At the ML-r2SCAN meta-GGA level, Pd₃Pt₂Sr in No. 191 shows an intraband plasma frequency of 4.66 eV. At the ML-r2SCAN meta-GGA level, RhScSn₃ in No. 65 shows an intraband plasma frequency of 3.51 eV. At the ML-r2SCAN meta-GGA level, LiRuSn in No. 189 shows an intraband plasma frequency of 3.33 eV. According to ML-r2SCAN meta-GGA, Cu6AuSi2 in C2/m has an intraband plasma frequency of 6.26 eV.